# Machine-learning estimates for known or invented materials (not calculations)

| Crystal | Space group | Method | Wavenumber of the most intense infrared band [1/cm] |
|---|---|---|---|
| Ag1 B1 Se2 | P1̄ | ML-r2SCAN+rVV10 and r2SCAN | 744 |
| Ba2 Co1 Cr1 O6 | I4/mmm | ML-r2SCAN+U and PBEsol+U | 247 |
| In2 Si1 Te2 | Cc | ML-r2SCAN+rVV10 and r2SCAN | 309 |
| ScInGeS4 | I41md | ML-r2SCAN+rVV10 and r2SCAN | 248 |
| B2 Cu1 O6 Ru1 | C2/m | ML-PBEsol+U | 1167 |
| B16 Ra4 S21 Se7 | P2₁ | ML-r2SCAN+rVV10 and r2SCAN | 708 |
| GeP2 | Pnma | ML-r2SCAN+rVV10 and r2SCAN | 338 |
| Mg1 N2 Sr1 Zn1 | P3 | ML-r²SCAN | 390 |
| Tl3Hg2Nb3O14 | Pmma | ML-r²SCAN | 282 |
| Ta2Pd3Se8 | Pbam | ML-r²SCAN | 220 |
| Cu2 Ho2 O5 | Pbam | ML-r2SCAN and HSE06 | 374 |
| B2 O7 Si2 | C2/c | ML-r²SCAN | 1086 |
| Ge4 Sc4 Se9 Te3 | Cm | ML-r2SCAN+rVV10 and r2SCAN | 207 |
| Ca3 Sb2 | P3̄m1 | ML-r2SCAN+rVV10 and r2SCAN | 179 |
| KNaF2 | C2/c | ML-r2SCAN+U and HSE06 | 252 |
| Ca1 Cs1 O4 P1 | I4̄ | ML-r2SCAN and HSE06 | 1056 |